Formula & Symmetry & Case & Theory & Migration barrier [eV] \\
\hline
strontium ruthenium oxide (SrRuO$_4$) & C2/c, no. 15 & Sr vacancy diffusion, ion charge: 2, path: the easiest & ML-HSE06 on a learned potential's paths & 0.98 \\